TbSeP (P6̄m2) | ML-r2SCAN | mean linear thermal expansion at 300 K: 10.8 ppm/K
Y₃In₂Al₃O₁₂ (Ia3̄d) | ML-r2SCAN, quasi-harmonic to first order | mean linear thermal expansion at 300 K by r2SCAN: 6.7 10⁻⁶/K
NaNb₂O₄ (Pbcm) | ML-r2SCAN, quasi-harmonic to first order | mean linear thermal expansion at 300 K by r2SCAN: 8.9 10⁻⁶/K
Sc₂MnIr₃ (R3̄m) | ML-r2SCAN, quasi-harmonic to first order | mean linear thermal expansion at 300 K by r2SCAN: 8.1 10⁻⁶/K
LaSc₂Ga₆ (P4/n) | ML-r2SCAN, quasi-harmonic to first order | mean linear thermal expansion at 300 K by r2SCAN: 14.1 10⁻⁶/K
Cr₃Te₁₆PtRh₃ (Pm) | ML-r2SCAN | mean linear thermal expansion at 300 K: 11.4 ppm/K
Nb₃Cr₂Mo₁₈W (Amm2) | ML-r2SCAN, quasi-harmonic to first order | mean linear thermal expansion at 300 K by r2SCAN: 5.6 10⁻⁶/K
Ca₂₀Ge₃Pd₉ (P6₃/m) | ML-r2SCAN | mean linear thermal expansion at 300 K: 15.8 ppm/K